Values estimated by a neural network for real and hypothetical materials.

| formula | symmetry | system | functional | remark | result |
|---|---|---|---|---|---|
| CaCe₂InPdS₆ | P1̄ | - | ML-r2SCAN and HSE06 | - | εs 24 |
| Ti3Au on 6H-SiC(0001) | - | - | ML-r2SCAN with HSE06 band edges | this method failed a lab check | electron Schottky barrier 0.8 eV |
| Ba₇Hf₄O₁₅ | I4/mmm | Nb dopant on a Hf site | ML-r2SCAN with HSE06 band edges | further charges may be stable | trap level Et − Ev (0/+) 3.9 eV |
| KNb₀.₂₅Sb₀.₇₅O₃/PbSnO₃ interface, coherently strained to (001)-oriented PbSnO₃ | - | - | an ML model of a dielectric-dependent hybrid + SOC | this method failed a lab check | valence band offset (KNb₀.₂₅Sb₀.₇₅O₃ relative to PbSnO₃) -0.8 eV |
| Cu(111) on a rock salt-structured LiCl(001) substrate | - | - | ML-r2SCAN+rVV10 with HSE06 band edges | - | electron Schottky barrier 4.1 eV |
| Si0.5Ge0.5/Ge on GaAs(001) | - | - | ML-HSE06 + SOC | this method failed a lab check | conduction band offset (Ge relative to Si₀.₅Ge₀.₅) 0.3 eV |
| non-crystalline ScAlON (37.9 at.% Sc, 5.2 at.% Al, 41.6 at.% O and 15.4 at.% N) | - | - | ML-r2SCAN with HSE06's shift | a learned potential made the glass; this method failed a lab check | predicted Tauc optical gap 3.8 eV |
| Ti8GeN4 | P2/m | - | ML-DFT (r2SCAN) | - | ΔEf -1.4 eV atom⁻¹ |
| RbGdTiO₄(100) surface | P4̄2₁m | from the bulk band edges | ML-hybrid DFT (HSE06) | - | ionization energy 5.0 eV |
| β-Al1.5Ga0.5O3/β-AlIn0.5Ga0.5O3 on β-Al0.25Ga1.75O3(010) | - | - | an ML model of a dielectric-dependent hybrid + SOC | this method failed a lab check | conduction band offset (β-AlIn₀.₅Ga₀.₅O₃ relative to β-Al₁.₅Ga₀.₅O₃) -1.5 eV |
| La₅Tl₃(100) surface | P4/ncc | - | ML-DFT (PBEsol) | - | surface energy σ 0.9 J m⁻² |
| BaBi(BO3)(TeO3) | R3 | (2-1-13) surface | ML-DFT (r2SCAN) | - | ionization energy 5.5 eV |
| non-crystalline lanthanum titanium oxide (La₀.₈₂Ti₀.₁₈O₁.₅₉) | - | - | ML-r2SCAN+rVV10 | a learned potential made the glass | Young modulus 83 GPa |
| amorphous As70Mg30 oxynitride with 21% N | - | - | an ML model of a learned potential | - | mass density 3.8 g cm⁻³ |
| amorphous Si76P20Nb4 oxide | - | - | ML-r2SCAN+rVV10 | a learned potential made the glass | Young modulus 61 GPa |
| NaLi₃O₂ | P4/nmm | neutral vacant O site, under oxygen-rich conditions | ML-DFT (r2SCAN) | - | ΔEf 6.6 eV |
| MgSiP₂ | I4̄2d | neutral vacant Mg site, under magnesium-rich conditions | ML-DFT (r2SCAN) | - | ΔEf 4.4 eV |
| Na₃FeH₆ | Pnma | - | ML-hybrid DFT (HSE06) | - | predicted VBM–CBM gap 3.2 eV |
| Sr4Th2Sc3Si6 | P21 | - | ML-DFT (r2SCAN) | - | ΔEf -0.6 eV atom⁻¹ |
| PdGeS₃ | C2/m | O dopant on a S site | an ML model of the study of a defect (r2SCAN+rVV10, against HSE06's band edges) | further charges may be stable | defect formation energy E_f (EF at midgap, most favorable chemical potentials) 0.7 eV |
| K₂Ba₄Si₇Sb₂O₂₄ | P1̄ | temperature: 300 | ML-DFT (r2SCAN) | - | directionally averaged lattice thermal conductivity κl at 300 K for a monoisotopic composition (Peierls–Boltzmann equation, r2SCAN) 1.3 W/mK |
| non-crystalline Ge-Se-Sb (45 at.% Se and 7 at.% Sb, balance Ge) | - | - | ML-r2SCAN+rVV10 | a learned potential made the glass | formation energy per atom (E_form) -0.1 eV atom⁻¹ |
| Cu₂O(110)/InTaO₄(010) interface | - | - | ML-r2SCAN+rVV10 with HSE06 band edges | - | valence band offset (Cu₂O relative to InTaO₄) 2.8 eV |
| NiCo₂As₂ | P4mm | - | ML-r2SCAN+rVV10 | - | predicted VBM–CBM gap 0.0 eV |
| NaSbP₂S₆ | P2₁ | - | ML-DD-RSH-CAM with spin-orbit coupling | - | predicted VBM–CBM gap 3.4 eV |
| P-3m1 CaMg2As2(0001) on Fm-3m Cs2SnCl6(100) | - | - | ML-r2SCAN+rVV10 | this method failed a lab check | interface separation energy 0.2 J m⁻² |
| LaSe/F-terminated diamond(111) interface | - | - | ML-DFT (r2SCAN) | - | γ_int -5.1 J m⁻² |
| Ag₂Ga₂Te₃S | P1 | - | ML-r2SCAN+rVV10 | - | directionally averaged lattice thermal conductivity κl at 300 K for a monoisotopic composition (Peierls–Boltzmann equation, r2SCAN) 0.9 W/mK |
| Ba6Sc2Ga4O15 | Cc | - | ML-DFT (r2SCAN) | without LO-TO splitting | highest optical phonon frequency at Γ 754 cm-1 |
| Ba₃Zn₂ | P4/mmm | - | ML-DFT (r2SCAN) | - | plasma frequency ωp 3.2 eV |
| AuAl₂/Si(110) interface, with interfacial Se | - | - | ML-DFT (r2SCAN) | - | γ_int 0.9 J m⁻² |
| KF(100)/rhombohedral Al₂O₃(0001) interface | - | - | ML-r2SCAN+rVV10 with HSE06 band edges | - | valence band offset (KF relative to Al₂O₃) -2.1 eV |